Surrogate-model predictions

## Pm-3m NbO(100) on Cmce LaOS(201)
ML-r2SCAN+rVV10 results
remark: this method failed a lab check: work of separation
ideal work of separation: 2.3 J m⁻²

## K(110)/C-terminated Ti3AlC(111)
ML-r2SCAN+rVV10 results
remark: this method has passed no lab check, and failed one on pairs that react
ideal work of separation: 1.3 J m⁻²

## rhombohedral PtTe(0001) on hexagonal LaBr3(10-10)
ML-r2SCAN+rVV10 results
remark: this method failed a lab check: work of separation
ideal work of separation: 0.2 J m⁻²

## hexagonal WN(0001) on tetragonal CuBSe2(110)
ML-r2SCAN+rVV10 results
remark: this method failed a lab check: work of separation
ideal work of separation: 3 J m⁻²

## monoclinic CuAl(001) on antifluorite Ir2P(100)
ML-r2SCAN+rVV10 results
ideal work of separation: 5.9 J m⁻²

## tetragonal CsN3(110) on hexagonal BeO(10-10)
ML-r2SCAN+rVV10 results
ideal work of separation: 0.1 J m⁻²

## Ta(110) on N-ended TaN(0001) (tungsten carbide structure)
ML-r2SCAN+rVV10 results
remark: this method has passed no lab check, and failed one on pairs that react
ideal work of separation: 6.6 J m⁻²

## CuPd(110)/Ta2O5(110)
ML-r2SCAN+rVV10 results
remark: this method failed a lab check: a work of adhesion's change between two substrates
ideal work of separation: 1.2 J m⁻²

## Ce(001)/Ta2O5(111)
ML-r2SCAN+rVV10 results
remark: this method failed a lab check: a work of adhesion's change between two substrates
ideal work of separation: 2.2 J m⁻²

## trigonal BaMg2P2(0001) on rhombohedral KPrO2(0001)
ML-r2SCAN+rVV10 results
ideal work of separation: 0.3 J m⁻²

## full-Heusler Co2MnSn(111) on orthorhombic CaAg(001)
ML-r2SCAN+rVV10 results
ideal work of separation: 2.7 J m⁻²

## Im-3m Na(100) on Fm-3m Ir(100)
ML-r2SCAN+rVV10 results
ideal work of separation: 2.1 J m⁻²

## ζ-Fe2N-type W2C(010) on Cu3Au-type VIr3(111)
ML-r2SCAN+rVV10 results
ideal work of separation: 5.5 J m⁻²

## cubic SrO(100) on orthorhombic AgCuS(010)
ML-r2SCAN+rVV10 results
ideal work of separation: 0.4 J m⁻²

## tetragonal Pt2Si(100) on cubic LaPd3(100)
ML-r2SCAN+rVV10 results
ideal work of separation: 3.2 J m⁻²

## hexagonal close-packed Os(0001) on cubic TiRu(110)
ML-r2SCAN+rVV10 results
ideal work of separation: 5.5 J m⁻²